Estimates, from a fitted model

Each compound, then its ML-estimated rigidity modulus [gigapascals]
Sb0.01Zn0.99 is 41
Mn<sub>0.98</sub>Mg<sub>0.01</sub>Ca<sub>0.01</sub>C<sub>0.9</sub>Ru<sub>0.1</sub>O<sub>3</sub> is 44
Ga<sub>5</sub>V<sub>3</sub>Ti<sub>3</sub>O<sub>21</sub> is 46
AgCdAlSe3 is 17
AlSi<sub>0.5</sub>B<sub>0.5</sub>Mo is 120
K<sub>4</sub>CrP<sub>6</sub>S<sub>18</sub> is 9
As<sub>3</sub>Mo<sub>5</sub> is 90
Dy<sub>2</sub>AlCoO<sub>6</sub> is 110
Ti<sub>3</sub>CGaN is 130
C2Mn is 58
BaSiP<sub>2</sub> is 28
ZrTa2 is 34
NaNdCuWS6 is 22
Ti<sub>1.96</sub>H<sub>0.04</sub>AlN is 120
Ir<sub>4</sub>Pt<sub>0.08</sub>Co<sub>0.92</sub> is 180
Sc<sub>2</sub>GaI (#194) is 31
NaTbEu<sub>3</sub>Cl<sub>10</sub> is 15
FeMoH<sub>15</sub>C<sub>10</sub> is 10
PrInCuPtAu<sub>2</sub> is 38
Ge<sub>4</sub>Ni<sub>3</sub> is 60
BaFe<sub>0.88</sub>Ni<sub>1.12</sub>As<sub>2</sub> is 37
Dy<sub>2</sub>Cu<sub>9</sub>P<sub>7</sub>O<sub>3</sub> is 49
Zr<sub>2</sub>SbAlRu<sub>2</sub> (#122) is 71
H2Ba(NO3)4 (P-1) is 10